Approximate values: calculated results with some random noise added.

In the case of In0.0625Ga0.9375P/AlP on GaP(001), the CBO (second layer relative to the first layer) from approximate HSE06 with spin–orbit coupling is about -0.7 eV.
With approximate HSE06 with spin–orbit coupling, the CBO (second layer relative to the first layer) for InP/Hg0.5Mg0.5S0.875Se0.125 on InP(110) (remark: this method failed a lab check: barrier for electrons) is about -0.21 eV.
The predicted CBO (second layer relative to the first layer) for the interface of HgMgSe (Hg content 56.25%) with MgSeTe (Te content 50%) grown on GaSb(110), using approximate HSE06 with spin–orbit coupling, is 1.9 eV.
Entry for the interface of SiGe (Ge content 28.125%) with SiGe (Ge content 46.875%) grown on Si$_{0.5}$Ge$_{0.5}$(001): approximate HSE06 with spin–orbit coupling CBO (second layer relative to the first layer) = about 0.13 eV.
